Estimates for ideal, clean interfaces

rhombohedral KPrO2(10-14)/trigonal BaMg2P2(0001) junction by ML-estimated r2SCAN+rVV10 → ideal work of separation 0.85 J m⁻²
SiO2(100) (P41212)/B1 LuN(100) junction by ML-estimated r2SCAN+rVV10 → ideal work of separation 2.28 J m⁻²
cubic ScPt3(110)/wurtz-stannite AgCd2GaS4(100) junction by ML-estimated r2SCAN+rVV10 (remark: this method failed a lab check: work of separation) → ideal work of separation 2.13 J m⁻²
monoclinic TaSe3(10-1)/face-centered cubic Rh(111) junction by ML-estimated r2SCAN+rVV10 → ideal work of separation 1.23 J m⁻²